Surrogate-model predictions

At the ML-predicted r2SCAN+rVV10 level, Pm-3m ZrIr3(110) on Pnma Ni2Ge(100) shows a work of interfacial separation of 4.53 J/m^2.

According to ML-predicted r2SCAN+rVV10, RbDyS2(11-20) (R-3m)/SnS(100) (Pnma) has a work of interfacial separation of 0.53 J/m^2.

At the ML-predicted r2SCAN+rVV10 level, Na3P(0001) (P63/mmc)/RbSmSe2(10-14) (R-3m) shows a work of interfacial separation of 0.49 J/m^2.

At the ML-predicted r2SCAN+rVV10 level, YB2(10-10) (P6/mmm)/Ca3AsN(110) (Pnma) (remark: this method failed a lab check: work of separation) shows a work of interfacial separation of 2.26 J/m^2.

At the ML-predicted r2SCAN+rVV10 level, YGa2(10-11) (P6/mmm)/TiAl(001) (P4/mmm) shows a work of interfacial separation of 3.21 J/m^2.

At the ML-predicted r2SCAN+rVV10 level, NbGe2(0001) (P6222)/NaBr(100) (Fm-3m) (remark: this method failed a lab check: work of separation) shows a work of interfacial separation of 0.67 J/m^2.

According to ML-predicted r2SCAN+rVV10, Fm-3m Co2FeAl(110) on Pnma TiB(101) has a work of interfacial separation of 4.02 J/m^2.

According to ML-predicted r2SCAN+rVV10, P63/mmc AlTi4N3(0001) on I41/a SrAu2O4(110) (remark: this method failed a lab check: work of separation) has a work of interfacial separation of 6.13 J/m^2.

According to ML-predicted r2SCAN+rVV10, Cmcm TaB(111) on I4/mcm W5Si3(110) has a work of interfacial separation of 4.65 J/m^2.

At the ML-predicted r2SCAN+rVV10 level, Be(10-10) (P63/mmc)/Pt(111) (Fm-3m) shows a work of interfacial separation of 4.82 J/m^2.

At the ML-predicted r2SCAN+rVV10 level, Ama2 Sr2SnS4(010) on Amm2 BaTiO3(010) shows a work of interfacial separation of 1.07 J/m^2.

At the ML-predicted r2SCAN+rVV10 level, Fd-3m LiGa(110) on Fm-3m Co(111) shows a work of interfacial separation of 2.89 J/m^2.